Surrogate-model predictions

With surrogate HSE06, we obtain for B migration by the vacancy mechanism in HfO2 (Pca21) (polar orthorhombic, on Hf's site, paired with a vacancy of Hf, charge -5) a migration barrier of 1.89 eV.
Calculations on Zr_i diffusion in orthorhombic disilicon dinitride oxide (neutral) with ML-estimated HSE06 yield a migration barrier of 1.04 eV.
Calculations on Co_i diffusion in aluminium nitride (AlN) (+3 charge state) with ML-estimated r2SCAN yield a migration barrier of 2.86 eV.
With ML-predicted r2SCAN, we obtain for Y migration by the vacancy mechanism in Si (Fd-3m) (diamond-cubic, on Si's site, paired with a vacancy of Si, charge -1) a migration barrier of 2.5 eV.